Machine-learning estimates, not calculations

Crystal  Theory  Remark  Work of separation [J/m²]
LuVO4(110)/TbPO4(110) junction  ML-r2SCAN+rVV10  -  1.5
Hf(0001)/Rb3AuO(110) junction  ML-r2SCAN+rVV10  this method failed a lab check: work of separation  1.3
R-3c Ni3C(10-14) on Fm-3m Rh(111)  ML-r2SCAN+rVV10  -  4.2
NiMnSb(100)/tetragonal MoO2(100) junction  ML-r2SCAN+rVV10  -  1.8
Ti(10-11)/AlInP2(100) [zincblende (110)] junction  ML-r2SCAN+rVV10  this method failed a lab check: work of separation  2.9
Fm-3m Co(100) on P4/mmm K2PtCl4(201)  ML-r2SCAN+rVV10  this method failed a lab check: work of separation  0.6
MgPd(111)/HfN(100) junction  ML-r2SCAN+rVV10  -  2.3
MnAl(001)/ScNiSb(100) junction  ML-r2SCAN+rVV10  this method failed a lab check: work of separation  2.8
interface between V(110) and β-YF3-type YF3(010)  ML-r2SCAN+rVV10  this method failed a lab check: a work of adhesion's change between two substrates  0.8
AuSn4(001)/Tl(10-10) junction  ML-r2SCAN+rVV10  -  1.1
Ag2F(01-11)/HoTl(110) junction  ML-r2SCAN+rVV10  -  2.7
SiTe2(0001)/GaP(100) junction  ML-r2SCAN+rVV10  this method failed a lab check: work of separation  0.3
PdTe(10-10)/Na(110) junction  ML-r2SCAN+rVV10  -  1.5
Zr2InN(0001)/Ag(110) junction  ML-r2SCAN+rVV10  -  3
P4/mbm Mo3B2(201) on Imma BaAg2(112)  ML-r2SCAN+rVV10  -  2.2
Sr2SnS4(100)/AgLaOS(102) junction  ML-r2SCAN+rVV10  -  0.7